Surrogate-model predictions for real and hypothetical materials (not calculations)

Zn16ReP7N24 (P1) was studied in ML-DFT-r2SCAN, where its ε$_{elec}$ from r2SCAN equals 5.65.
TlAlHf$_{2}$O$_{7}$ (Cmcm, #63) was studied in ML-DFT-HSE06, where its predicted E$_{g}$ equals 2.87 eV.